Values estimated by a neural network (not simulated directly):

amorphous Hf49La27Ti24 oxide by ML-r²SCAN (remark: a learned potential made the glass) → total dielectric constant (electronic + ionic) 22.3
SrCaRhP in Amm2, (010) surface by ML-LDA → work function Φ 2.44 eV